Output of a DFT surrogate for real and hypothetical materials:

a-Si24.2Al13.6O48.5N13.7
functional: ML-HSE06 hybrid DFT
remark: a learned potential made the glass
estimated gap with tail states: 4.78 eV

TlAgHfS3 (Pnma), (001) surface
functional: ML-r2SCAN meta-GGA
surface energy: 0.25 J/m2

CSbTi3 (No. 63)
functional: ML-r2SCAN meta-GGA
energy of formation: -0.77 eV/atom

Sm2RuIr3 (P63/mmc)
functional: ML-r2SCAN meta-GGA
energy of formation: -0.69 eV/atom

(010)-oriented CaH4Mg surface (No. 36)
functional: ML-r2SCAN meta-GGA
ionization energy: 5.60 eV

amorphous gallium-tellurium-selenium (25 at.% Ga, 17 at.% Te and 58 at.% Se)
functional: ML-r2SCAN meta-GGA
remark: a learned potential made the glass
static dielectric constant: 16.2

F5ORb3V (No. 107)
functional: ML-r2SCAN+U
remark: without LO-TO splitting
top optical phonon: 884 cm-1

(011)-oriented Bi2Cs2Hf surface (No. 72), from the bulk band edges
functional: ML-r2SCAN meta-GGA
ionization energy: 2.56 eV

K3RuO3 (P42/mnm)
functional: ML-r2SCAN meta-GGA
mean electron mass: 23.5 m_e

AgBiGeSe3 (P21/m)
functional: ML-r2SCAN+rVV10
energy of formation: -0.22 eV/atom

Ag4Mg2Se18Sn3Te4 (No. 2)
functional: ML-r2SCAN+rVV10
mean electron mass: 0.46 m_e

MgRuSe (No. 62)
functional: ML-r2SCAN meta-GGA
plasma frequency: 2.09 eV

N8O40Sn16Ta7V (No. 2)
functional: ML-HSE06 hybrid DFT
electronic permittivity: 4.73

Na2Sb4Te7 (No. 9)
functional: ML-r2SCAN and r2SCAN+rVV10
electronic permittivity: 20.0

β-AlGa0.5In0.5O3–β-Al1.5In0.25Ga0.25O3 heterointerface on a (001) β-AlGaO3 substrate
functional: an ML model of a dielectric-dependent hybrid + spin-orbit coupling
remark: this method failed a lab check
electron barrier from the first layer into the second: 0.86 eV

AlTa on amorphous HfO2 with 7 O/nm² between them
functional: ML-r2SCAN meta-GGA
remark: a learned potential made the glass; this method failed a lab check
effective work function: 3.70 eV